# Estimates from a network trained on simulations for known or invented materials

With ML-DFT (r2SCAN), we obtain for Al2 Te1 Y5 (space group I4/mcm) a net magnetic moment of 0.259 μB per atom.
With ML-DFT (r2SCAN), we obtain for Cs3P7 (space group P41) a density of 2.96 g/cm³.
With ML-DFT (r2SCAN), we obtain for Fe6 N7 Rb1 Ta3 Ti9 (space group R3) an interband ε2 (2 eV) of 18.1.
With ML-r2SCAN+rVV10, we obtain for an Os(0001) coating on YF3(010) (remark: this method failed a lab check) a work of adhesion (at most twice the metal's surface energy) of 0.51 J/m².
Calculations on As1 Cu1 S1 (space group Pnma) with ML-DFT (r2SCAN) yield a reflectance (450 nm) of 38.1 %.
With ML-r2SCAN+rVV10, we obtain for Si1 Sn2 Te6 (space group Amm2) an estimated band gap with spin-orbit coupling of 0.11 eV.
Calculations on Ba1 O6 Sr5 (space group C2/m) (at 300 K) with ML-r2SCAN+rVV10 yield a lattice thermal conductivity (c) of 4.8 W/(m K).
With ML-r2SCAN+rVV10 with HSE06 band edges, we obtain for pyrochlore Bi2Ir2O7(111) on top of tetragonal AlInAs2(100) [zincblende (110)] (remark: this method failed a lab check) a hole barrier of 0.66 eV.
Calculations on Mo3 Pt1 V4 (space group P4/mmm) with ML-DFT (r2SCAN) yield an interband ε2 (1 eV) of 73.
Calculations on MnMoS4 (space group Cmm2) with ML-hybrid DFT (HSE06) yield an estimated band gap with spin-orbit coupling of 0.60 eV.
Calculations on Al4 F4 Hg9 O16 Pb3 (space group P-1) with ML-r2SCAN+rVV10 yield an elastic constant (C44) of 17.8 GPa.
With ML-DFT (r2SCAN), we obtain for Bi2 La1 Mo2 O12 Sr3 (space group P-4) a lead of parallel spins over the best other order of -4 meV per magnetic atom.
With ML-DFT (r2SCAN), we obtain for Zr3AlB4 (space group Pmmm) a reflectance (650 nm) of 50.6 %.
Calculations on Bi1 O6 Sb2 (space group C2/m) with ML-DFT (r2SCAN) yield a Debye temperature of 372 K.
With ML-DFT (r2SCAN), we obtain for Cl1 Cs1 O2 Se1 (space group P21/m) a r2SCAN gap without the coupling of 2.40 eV.
Calculations on Ba1 Bi2 S4 Sn1 (space group I222) with ML-DFT (r2SCAN) yield a transverse sound speed of 1.47 km/s.
With ML-DFT (r2SCAN), we obtain for B1 N1 Zr2 (space group Cmcm) an elastic constant (C66) of 126.3 GPa.
Calculations on Al2 O5 V1 (space group Pnma) with ML-r2SCAN+U yield a magnetisation of 0.028 T.
With ML-r2SCAN shifted to the HSE06 gap, we obtain for Ba2 O8 Sn3 (space group P63mc) an onset of direct absorption at 10 per μm of 5.16 eV.
With ML-r2SCAN+rVV10, we obtain for Cd1 Cl1 F1 (space group Pnma) an elastic constant (C33) of 56 GPa.
With ML-DFT (r2SCAN), we obtain for Ge3 Rh8 Sn1 V4 (space group P4/mmm) a permittivity at 633 nm (ε2) of 28.7.
Calculations on Ag2 Ir1 Zn2 (space group Pmm2) with ML-r2SCAN+rVV10 yield a rms Fermi velocity of 8.2 ×10⁵ m/s.
With ML-DFT (r2SCAN), we obtain for Ca2VCu2 (space group Cmcm) a states at Fermi level of 0.66 per eV per atom.
With ML-DFT (r2SCAN), we obtain for B1 Cu4 Sr1 (space group P6/mmm) a permittivity at 633 nm (ε1) of -7.2.